# Machine-learning estimates for possibly hypothetical materials

| formula | method | VBO (film relative to the substrate) [eV] |
|---|---|---|
| silver copper sulfide (010)/strontium yttrium oxide (001) heterojunction | ML-r²SCAN+rVV10 with HSE06 band edges | 1.9 |
| magnesium aluminate (110)/InGaSb2(100) [zincblende (110)] heterojunction | ML-r²SCAN+rVV10 with HSE06 band edges | -4.1 |
| CuBS2(101)/cubic hafnium oxide (110) heterojunction | ML-r²SCAN+rVV10 with HSE06 band edges | 2.2 |
| F-43m ZnS(100) on P-43m Cu3NbSe4(100) | ML-r²SCAN+rVV10 with HSE06 band edges | 0.2 |
| Ca3AsN(110)/trigonal silica(10-10) heterojunction | ML-r²SCAN+rVV10 with HSE06 band edges | 4.8 |
| aluminum phosphide (110)/copper cadmium tin sulfide (103) heterojunction, lattice match 3 | ML-r²SCAN+rVV10 with HSE06 band edges | -0.5 |
| gallium phosphide (110)/Cu2MgSiS4(010) heterojunction, lattice match 2 | ML-r²SCAN+rVV10 with HSE06 band edges | 0.5 |
| lanthanum copper oxysulfide (102)/strontium manganite (111) heterojunction | ML-r²SCAN+rVV10 with HSE06 band edges | 1.2 |